Surrogate-model predictions

BiI3(0001) (R-3) deposited on TlErS2(0001) (R-3m) / ML-r²SCAN+rVV10 / work of separation per unit area 0.18 J m⁻²
HfC(100) (Fm-3m) deposited on GeO2(10-11) (P3_121) / ML-r²SCAN+rVV10 (remark: this method failed a lab check: work of separation) / work of separation per unit area 1.67 J m⁻²
CaCN2(01-12) (R-3m) deposited on InGaSb2(112) (P-4m2) [zincblende (110)] / ML-r²SCAN+rVV10 / work of separation per unit area 0.34 J m⁻²
Pt(111)/Si-terminated V3Si(111) (A15 structure) interface / ML-r²SCAN+rVV10 (remark: this method has passed no lab check, and failed one on pairs that react) / interface separation energy 4.97 J m⁻²
Pm-3m SrMg(110) on Fd-3m MgRh2O4(100) / ML-r²SCAN+rVV10 (remark: this method failed a lab check: work of separation) / work of separation per unit area 4.65 J m⁻²
ScNiBi(110) (F-43m) deposited on Te(10-10) (P3_121) / ML-r²SCAN+rVV10 / work of separation per unit area 1.41 J m⁻²
Pd2Si(11-21) (P-62m) deposited on SrHg(111) (Pm-3m) / ML-r²SCAN+rVV10 / work of separation per unit area 1.89 J m⁻²
P63/mmc V2AlC(10-10) on Pm-3m ScPt(110) / ML-r²SCAN+rVV10 / work of separation per unit area 2.18 J m⁻²
TaAs(001) (I4_1md) deposited on CdSe(100) (F-43m) / ML-r²SCAN+rVV10 (remark: this method failed a lab check: work of separation) / work of separation per unit area 2.27 J m⁻²
Na(110) on MoB(112) (α-MoB structure) / ML-r²SCAN+rVV10 (remark: this method has passed no lab check, and failed one on pairs that react) / interface separation energy 1.47 J m⁻²
P63/mmc Mg(10-10) on Fm-3m RbF(100) / ML-r²SCAN+rVV10 (remark: this method failed a lab check: work of separation) / work of separation per unit area 0.4 J m⁻²
ThN(100) (Fm-3m) deposited on NaMgF3(001) (Pnma) / ML-r²SCAN+rVV10 (remark: this method failed a lab check: work of separation) / work of separation per unit area 0.84 J m⁻²
Ag(001)/TiSi(110) (FeB structure) interface / ML-r²SCAN+rVV10 (remark: this method has passed no lab check, and failed one on pairs that react) / interface separation energy 2 J m⁻²
I4/mmm NbPd3(001) on Cmcm Gd3NbO7(010) / ML-r²SCAN+rVV10 (remark: this method failed a lab check: work of separation) / work of separation per unit area 1.44 J m⁻²
HfRu(110) (Pm-3m) deposited on Si(110) (Fd-3m) / ML-r²SCAN+rVV10 (remark: this method failed a lab check: work of separation) / work of separation per unit area 3.9 J m⁻²
Al(001) on HfO2(100) (polar orthorhombic hafnia structure) / ML-r²SCAN+rVV10 (remark: this method failed a lab check: a work of adhesion's change between two substrates) / interface separation energy 1.14 J m⁻²
TaC(100) (Fm-3m) deposited on Ge(100) (Fd-3m) / ML-r²SCAN+rVV10 (remark: this method failed a lab check: work of separation) / work of separation per unit area 1.39 J m⁻²
I41/amd Sn(110) on P6322 SrTa4O11(10-12) / ML-r²SCAN+rVV10 (remark: this method failed a lab check: work of separation) / work of separation per unit area 0.93 J m⁻²
PtGe(011) (Pnma) deposited on Cr2AlC(0001) (P6_3/mmc) / ML-r²SCAN+rVV10 / work of separation per unit area 3.24 J m⁻²
Pd7Se2(001) (P2_1/c) deposited on InVO4(011) (Cmcm) / ML-r²SCAN+rVV10 (remark: this method failed a lab check: work of separation) / work of separation per unit area 1.13 J m⁻²
Zr(0001) on CaTiO3(100) (orthorhombic perovskite structure) / ML-r²SCAN+rVV10 (remark: this method failed a lab check: a work of adhesion's change between two substrates) / interface separation energy 2.37 J m⁻²
SrPd2(111) (Fd-3m) deposited on AgCl(100) (Fm-3m) / ML-r²SCAN+rVV10 (remark: this method failed a lab check: work of separation) / work of separation per unit area 1.48 J m⁻²
P63/mmc ZrNi3(10-10) on Pnma Nb2C(100) / ML-r²SCAN+rVV10 / work of separation per unit area 3.75 J m⁻²
InBi(001) (P4/nmm) deposited on TaIr3(100) (Pm-3m) / ML-r²SCAN+rVV10 / work of separation per unit area 2.95 J m⁻²